* zinc phosphorus indium oxide glass (P/(Zn+P+In) = 0.35, In/(Zn+P+In) = 0.16): ML-r2SCAN+rVV10 (remark: a learned potential made the glass) gravimetric density 4.5 g cm⁻³
* Ti-Si-O glass (cation ratio Ti:Si = 85:15): ML-r2SCAN+rVV10 (remark: a learned potential made the glass) gravimetric density 3.6 g cm⁻³